Calculated results with some random noise added

approximate HSE06 run on cubic calcium fluoride, La_Ca-Y_Ca pair finished: complex binding energy (Fermi level at the host's own trapped hole's level, energy released on pairing) = -0.57 eV
approximate HSE06 run on monoclinic gallium oxide, F_O-S_O pair finished: complex binding energy (neutral defects, energy released on pairing) = -0.22 eV
approximate HSE06 run on InGaZnO4 (IGZO) (space group P2/m), Al_Ga-Vac_In pair, alloy in an ordered configuration (remark: Al_Ga–v_In(-2) can rearrange into a lower defect; Al_Ga–v_In can rearrange into a lower defect) finished: complex binding energy (Al_Ga^{0} + Vac_In^{2-} -> (Al_Ga-Vac_In)^{2-}, energy released on pairing) = -0.23 eV
approximate HSE06 run on tungstenite (tungsten disulfide) (space group P63/mmc), N_S-O_S pair finished: complex binding energy (Fermi energy at the conduction band edge, energy released on pairing) = 0.07 eV
approximate HSE06 run on wurtzite gallium nitride (space group P63mc), Al_Ga-C_Ga pair finished: complex binding energy (neutral defects, energy released on pairing) = 0.2 eV
approximate HSE06 run on ordered Hf0.5Zr0.5O2 (space group Pc), La_Zr-Vac_O pair, alloy in an ordered configuration finished: complex binding energy (Fermi energy at the conduction band edge, energy released on pairing) = 0.24 eV
approximate HSE06 run on silicon-I, Ge_Si-Si_i pair finished: complex binding energy (neutral defects, energy released on pairing) = -0.48 eV
approximate HSE06 run on 4H-silicon carbide, B_C-Vac_Si pair (remark: B_C–v_Si(-2) can rearrange into a lower defect; B_C–v_Si can rearrange into a lower defect; v_Si can rearrange into a lower defect) finished: complex binding energy (B_C^{-} + Vac_Si^{-} -> (B_C-Vac_Si)^{2-}, energy released on pairing) = 0.64 eV
approximate HSE06 run on monoclinic zirconia, Al_Zr-Mg_Zr pair (remark: the host may rearrange around Al_Zr–Mg_Zr(+1); the host may rearrange around Mg_Zr(+1)) finished: complex binding energy (Al_Zr^{0} + Mg_Zr^{+} -> (Al_Zr-Mg_Zr)^{+}, energy released on pairing) = 1.13 eV
approximate HSE06 run on rutile TiO2 (space group P42/mnm), Al on Ti's site next to Ga on Ti's site (remark: sensitive to the host's soft mode) finished: complex binding energy (Fermi energy at mid-gap, energy released on pairing) = 0.27 eV
approximate HSE06 run on monoclinic HfO2 (space group P21/c), N on O's site next to Sc on Hf's site finished: complex binding energy (neutral defects, energy released on pairing) = 1.6 eV
approximate HSE06 run on α-quartz silica (space group P3221), Al_Si-C_O pair finished: complex binding energy (Al_Si^{-} + C_O^{2+} -> (Al_Si-C_O)^{+}, energy released on pairing) = 2.73 eV
approximate HSE06 run on tetragonal germanium dioxide, Si_Ge-Si_Ge pair finished: complex binding energy (neutral defects, energy released on pairing) = -0.29 eV
approximate HSE06 run on BN (space group F-43m), Be on B's site next to C on N's site finished: complex binding energy (Be_B^{-} + C_N^{-} -> (Be_B-C_N)^{2-}, energy released on pairing) = -1.73 eV
approximate HSE06 run on wurtzite ZnO (space group P63mc), Cu on Zn's site next to F on O's site finished: complex binding energy (Cu_Zn^{0} + F_O^{+} -> (Cu_Zn-F_O)^{+}, energy released on pairing) = 0.69 eV
approximate HSE06 run on 2H-molybdenum disulfide, C_S-C_S pair finished: complex binding energy (neutral defects, energy released on pairing) = 0.8 eV